Machine-learning estimates, not calculations

P63/mmc Zn(10-10) on I41/amd Sn(101) / ML-r²SCAN+rVV10 / interfacial work of separation: 1.05 J/m^2
P6_3/mmc Zn(0001) on top of Fm-3m Na2Te(110) / ML-r²SCAN+rVV10 (remark: this method failed a lab check: work of separation) / interfacial work of separation: 0.62 J/m^2
P2_13 RuGe(100) on top of Fd-3m Lu2Ti2O7(100) / ML-r²SCAN+rVV10 / interfacial work of separation: 0.96 J/m^2
P-3m1 Ta2C(0001) on top of Fm-3m Cu(100) / ML-r²SCAN+rVV10 / interfacial work of separation: 4.42 J/m^2
P63/mmc Os(0001) on Pnma Ni3B(010) / ML-r²SCAN+rVV10 / interfacial work of separation: 5.35 J/m^2
Pm-3m NiAl(110) on I4/mcm Ir3Si(110) / ML-r²SCAN+rVV10 / interfacial work of separation: 4.6 J/m^2
R-3 ZnGeO3(0001) on R-3m CdCl2(0001) / ML-r²SCAN+rVV10 / interfacial work of separation: 0.29 J/m^2
Pm-3m FeNi3(100) on top of I4/mmm Rb2CaH4(001) / ML-r²SCAN+rVV10 (remark: this method failed a lab check: work of separation) / interfacial work of separation: 0.74 J/m^2
P6_3/mmc Zr(0001) on top of Fm-3m PbSe(100) / ML-r²SCAN+rVV10 (remark: this method failed a lab check: work of separation) / interfacial work of separation: 2.54 J/m^2
Pnma BaBr2(101) on P63mc GaN(10-10) / ML-r²SCAN+rVV10 / interfacial work of separation: 0.86 J/m^2
P-3m1 Sc2C(0001) on P63/mmc SrAgP(0001) / ML-r²SCAN+rVV10 (remark: this method failed a lab check: work of separation) / interfacial work of separation: 2.21 J/m^2
Im-3m Ta(110) on top of I4/mmm Mn2Au(103) / ML-r²SCAN+rVV10 / interfacial work of separation: 3.92 J/m^2
P6/mmm LaCu2(10-11) on Pm-3m BaNbO3(110) / ML-r²SCAN+rVV10 / interfacial work of separation: 1.44 J/m^2
P6_3/mmc Ti2GaN(0001) on top of R3c ZnSnO3(11-20) / ML-r²SCAN+rVV10 (remark: this method failed a lab check: work of separation) / interfacial work of separation: 4.86 J/m^2
Pm-3m TmTl(100) on Pnma Pd3B(001) / ML-r²SCAN+rVV10 / interfacial work of separation: 3.58 J/m^2
La2SiO5(−101) (X1 oxyorthosilicate type) covered by Cu(001) / ML-r²SCAN+rVV10 (remark: this method failed a lab check: a work of adhesion's change between two substrates) / interfacial work of separation: 1.01 J/m^2
Pm-3m PaIr3(100) on top of Fm-3m LiCl(100) / ML-r²SCAN+rVV10 (remark: this method failed a lab check: work of separation) / interfacial work of separation: 0.65 J/m^2
Fm-3m HfB12(111) on top of Im-3m W(111) / ML-r²SCAN+rVV10 / interfacial work of separation: 5.77 J/m^2
P-3m1 CaI2(0001) on top of R-3m KDyS2(10-14) / ML-r²SCAN+rVV10 / interfacial work of separation: 0.21 J/m^2
Pmc2_1 AlInN2(100) [wurtzite (11-20)] on top of Pnma CaZrO3(001) / ML-r²SCAN+rVV10 / interfacial work of separation: 2.26 J/m^2
Fd-3m ZrMo2(111) on Fm-3m Ca(111) / ML-r²SCAN+rVV10 / interfacial work of separation: 2.43 J/m^2
P6_3/mmc V2AlC(10-10) on top of R-3m Ca2AsI(10-14) / ML-r²SCAN+rVV10 (remark: this method failed a lab check: work of separation) / interfacial work of separation: 0.94 J/m^2
P6_3/mmc Ti2AlN(0001) on top of R-3m Bi4Te3(01-15) / ML-r²SCAN+rVV10 (remark: this method failed a lab check: work of separation) / interfacial work of separation: 2.73 J/m^2
Pm-3m Po(100) on top of I-4 InPS4(100) / ML-r²SCAN+rVV10 (remark: this method failed a lab check: work of separation) / interfacial work of separation: 0.25 J/m^2